Estimates, from a fitted model

ML-estimated band-gap energy [eV]:
AlNaS4Sn is 2.9
Mn0.4Pb0.6Te is 0.47
Tl0.95K0.05Te [I4/mcm] is 0.37
Pr(GaO2)3 is 4.3
CdAg2GeO4 is 1.9
Tb6Zr2P4WO26 is 4.3
CuC0.952S0.9N0.952Br0.1 is 3.8
AgCu0.5Hg0.5SI is 1.6
Gd2MgZnSO8 is 5.9
Ca2MgMoO6 [P2_1/c] is 2.7
YZnAsS is 1.6
MnTaNbO6 is 2.6
Sr0.6Ba0.4LiBS3 is 3.4
KLi4Nb0.9P0.1O5 [P-1] is 4.6
ErGa3S6 is 2.8
Ba0.15Sr2.85Bi1.06N0.97O0.05 is 0.9
WS0.91Se1.09 is 1.8
YBaIn2O8 [Pbca] is 3.7
BeLa4O10S3Ti3 is 2.2
Mg2As is 1.0
Al0.9In0.1S [R3m] is 2.7
FeSe0.07Te0.93 is 0.53
Bi1.58Sb0.42Te2S is 0.27
Al0.64In0.13Ga0.2277Fe0.0023N is 3.9
Ag0.4326Na1.6274Zn1.02Ge0.57Si0.41Se4 is 2.3
In0.96Mn0.04Se is 1.3
KTl2BiS3 is 1.4
Gd2TiCaO6 is 3.9
Na2MnGe2O6 is 3.4
Pb0.25Eu0.75Te0.5Se0.35S0.15 is 1.2
CaFeSe0.6Te0.4O is 1.6
TbNaO2 is 5.6